ML-r²SCAN predicts that monoclinic Dy₂GaRh₂ (No. 15) has a minimum plasma energy ħω_p of 2.1 eV.
ML-r²SCAN predicts that hexagonal C₃Sr₃Te (No. 187) has an electronic band gap at the r2SCAN level without SOC of 1.4 eV.
ML-r2SCAN + spin-orbit coupling gives Na5BiO5 (C2/m) a CB spin splitting of 0 meV.
ML-r²SCAN predicts that rhombohedral BeMg₃S₄ (No. 160) has a maximum longitudinal piezoelectric stress coefficient of 0.3 C/m2.
ML-HSE06 predicts that hexagonal C₂SSr₄Te (No. 187) has an estimated band gap with SOC of 0.5 eV.
ML-r²SCAN gives tetragonal Ir₇Rh₁₂Sc₉Sn₉V₈ (No. 111) a CIE L* of 78.
ML-HSE06 predicts that tetragonal F₅ORb₃V (No. 107) has an estimated Eg (direct) of 4.2 eV.
ML-r²SCAN predicts that K3Na6CoBi2F18 (P1) has a FM stabilisation energy against the most favourable competing order of -1 meV per magnetic atom.
ML-r2SCAN+rVV10 predicts that Y2MnSe4 (C2/m) has a max. atomic-sphere spin moment ms of 4.4 Bohr magnetons.
ML-r²SCAN gives tetragonal NiPdRhSbZn (No. 129) an ωp,max of 4.8 eV.
ML-r²SCAN predicts that monoclinic GaSbSe₂Y₄ (No. 10) has a ρλ along the worst axis of 52 ×10⁻¹⁶ Ω m².
ML-r²SCAN gives rhombohedral Ir₂NiV (No. 166) a Re(ε) at 633 nm of 1.
ML-r²SCAN predicts that monoclinic Cu₃FeLa₂ScZn₃ (No. 4) has a reflectance at the dip minimum of 51 %.
ML-r2SCAN+U and HSE06 gives rhombohedral F₆MnSr (No. 148) a RI of 1.51.
ML-HSE06 predicts that monoclinic F₁₀Mg₃Ra₂ (No. 12) has a RI of 1.49.
ML-r2SCAN+rVV10 predicts that monoclinic InTe₄Ti₂ (No. 10) has a ratio of bulk modulus to shear modulus of 1.5.
ML-r²SCAN predicts that orthorhombic Ir₂PtZn₄ (No. 65) has an Im(ε) at 633 nm of 18.
ML-r2SCAN shifted to the HSE06 gap predicts that monoclinic GaLi₄O₉OsSb₂ (No. 5) has a 589 nm refractive index of 2.3.
ML-r²SCAN predicts that monoclinic MnPr₈Si₈Zr₇ (No. 6) has an ε2^inter(1.5 eV) of 22.
ML-r²SCAN predicts that rhombohedral Mg₂Nd₂O₇S₂ (No. 167) has a mh* (∥ c) of 3 m₀.
ML-r²SCAN gives Ba2PdAu4Ge3 (P-3m1) an elastic modulus c44 of 21 GPa.
ML-r2SCAN+rVV10 predicts that hexagonal Br₂Ca₅Mg₂O₅YbZn (No. 187) has a cohesive energy Ec of 4.6 eV per atom.
ML-r²SCAN predicts that tetragonal Ga₅Mn₂Pt₅Sc₆ (No. 107) has a Debye temp. of 295 K.
ML-DD-r2SCANH with spin-orbit coupling predicts that tetragonal ordered Ge₀.₂Si₀.₈C (No. 82) has a difference between the lowest direct and fundamental band gaps (E_dir − Eg) in DD-r2SCANH of 0.97 eV.
ML-r²SCAN gives Ba4Mg4GaAg4Pt3 (I4/mmm) an A^U of 0.7.
ML-HSE06 gives tetragonal Bi₂CaS₄ (No. 130) a magnetization M of 0.00 Bohr magnetons per atom.
ML-r2SCANh, of the electrons alone, at long wavelengths gives orthorhombic Dy₂MgNa₆Nb₂S₁₂ (No. 25) a RI of 2.3.
ML-r2SCAN+U+rVV10 gives monoclinic Cl₇CsLi₂ (No. 13) (calculated at 300 K) an upper cut-off frequency enclosing 50% of the integrated spectral thermal conductivity κ(ω) of 32 1/cm.
ML-r2SCAN with HSE06 band edges gives Si (110) covered by HfOs, with interfacial Mo (remark: this method failed a lab check) a p-SBH of 0.7 eV.
ML-r²SCAN gives orthorhombic Fr₂O₂Sn (No. 19) (calculated at 300 K) a phonon thermal conductivity of 0.6 W/mK.
ML-DD-RSH-CAM gives a Hᵢ center in tetragonal MoO₃Pb (No. 99) (remark: further charges may be stable) a (+/0) CTL below the CBM of 0.5 eV.
ML-HSE06 gives Cs2TlCl4 (Cmce) an electronic contribution to the polarizability of 25 Å³ per formula unit.